Estimates only: a machine-learned model predicted what each named method would give, and no value below is a calculation or measurement. Some random noise has been added.

ML-estimated hybrid DFT (HSE06) capture energy (drop in energy on adding one neutral interstitial to the neutral cluster) for a cluster of four S substituted next to a vacancy in diamond-cubic germanium with aluminum at an interstitial site attached: 2.95 eV.
Based on ML-estimated hybrid DFT (HSE06), the Eb for neutral pair from neutral constituents (energy cost of separating the pair) for Co on Ge's site next to interstitial Zr in zinc-blende SiGe (F-43m, an ordered alloy) is estimated at 2.2 eV.
According to ML-estimated r²SCAN+rVV10, the relaxed separation work (lower of the values for leaving the impurity on the film or on the substrate) for RuB2(110) (ruthenium diboride structure) covered first with fluorine at an areal density of 2.3 nm^-2 and then with Sb(0001) (remark: this method has passed no lab check, and failed one on pairs that react) equals about 1.04 J/m2.
The work of adhesion (energy per area to part the interface into relaxed surfaces, leaving the impurity where the energy is lower) for the RuAl(110)/W2C(101) (ζ-Fe2N structure) boundary decorated with an amount of hydrogen equivalent to 0.21 ML (remark: not checked against measurements), according to ML-estimated DFT (r2SCAN), is 3.33 J/m2.
Going by ML-estimated hybrid DFT (HSE06), the E<sub>b</sub> (isolated defects minus complex) for neutral pair from neutral constituents for Si on Al's site next to interstitial Li in theta-Al2O3 (C2/m) should be about 0.3 eV.
In the ML-estimated DFT (r2SCAN) description of the S_i defect located at the Si(100)/LaPd3 boundary (remark: an idealized interface), the segregation energy (energy change on moving the dopant from inside the semiconductor to its most stable interface site) is -3.0 eV.
The entry for cobalt at an interstitial site next to substitutional nitrogen on the oxygen site in cuprite (Cu2O) records the ML-estimated hybrid DFT (HSE06) complex binding energy (positive = bound) for neutral pair from neutral constituents as about 2.7 eV.
ML-estimated r²SCAN+rVV10 relaxed film-substrate work of separation for Sr-terminated SrHfO3(101) (orthorhombic perovskite structure) covered first with fluorine impurities at 1.1e15 cm⁻² and then with Pd(001) (remark: this method failed a lab check: a work of adhesion's change between two substrates): 0.8 J/m2.
The ML-estimated DFT (r2SCAN) number for the segregation energy (best interface site versus semiconductor bulk, negative values favour pile-up) of a single chromium interstitial at the interface of NbN (rock salt) on Si(100) (remark: an idealized interface) is -2.1 eV.
The ML-estimated hybrid DFT (HSE06) pair binding energy (positive if bound) for neutral defects for interstitial F next to interstitial W in 2H-WSe2 (P63/mmc) is about 1.9 eV.
In this work, the E_bind for neutral defects (positive if bound) for the B interstitial next to the O interstitial in zinc telluride at the ML-estimated hybrid DFT (HSE06) level is about 4.2 eV.
For an extra sulfur atom between lattice sites at the plane of contact between Fe and Ge(110) (remark: an idealized interface), we find the ML-estimated DFT (r2SCAN) segregation energy to be -3.5 eV.
The ML-estimated hybrid DFT (HSE06) complex binding energy (neutral pair from neutral constituents, positive = bound) for Cu-site Co paired with a vanadium interstitial in cubic Cu2O (Pn-3m) is about 1.19 eV.
